Estimates, from a fitted model

# ML-estimated electron effective mass [m₀]; ML-estimated static relative permittivity; ML-estimated band gap [eV]; ML-estimated average volume per atom [Å³]; ML-estimated linear thermal expansion coefficient [10⁻⁶/K]
Zn3.28Cd0.72Se4 is 0.133, 9.2, 2.40, 23.7, 7.5
AgCl19K6Te3 is 0.85, 9.1, 2.30, 28.8, 35.1
Nd3In5Hg2Se8S6 is 0.228, 16.6, 1.80, 25.6, 10.9
Cd1.15In1.7Ti0.15Se2.4S1.6 is 0.206, 10.8, 2.01, 26.9, 7.3
Cs3SrBr5 is 0.395, 6.1, 6.44, 42.2, 38.9
Cd1.45In1.034Ni0.066Sn0.45O4 (space group Fd-3m, #227) is 0.203, 13.4, 2.76, 12.96, 8.7
Mg2BeAsP is 0.358, 15.1, 1.46, 18.12, 11.9
CsHgSb is 0.084, 13.9, 0.48, 39.1, 26.8
ZnBi2Se4 (space group Fd-3m, #227) is 0.187, 44.2, 0.76, 27.1, 13.6
CeSeBr is 8.6, 12.4, 2.34, 28.6, 16.1
InMoAs3 is 0.323, 23.3, 0.50, 20.8, 10.3
SbI is 0.221, 23.4, 0.94, 37.5, 31.2
KZn0.25Mg0.75As (space group P4/nmm) is 0.180, 11.4, 1.30, 26.5, 22.6
InCdGaO4 (space group R-3m, #166) is 0.212, 10.5, 2.89, 12.59, 6.5
ScCoO2 is 2.36, 15.2, 2.60, 11.29, 8.3
CsAg5S3 is 0.295, 13.8, 1.26, 23.0, 25.6